Estimates from a network trained on simulations for possibly hypothetical materials:

AlAs0.4375P0.5625/AlP on GaAs(001) by ML-HSE06 + SOC (remark: this method failed a lab check) => hole barrier from the first layer into the second 0.17 eV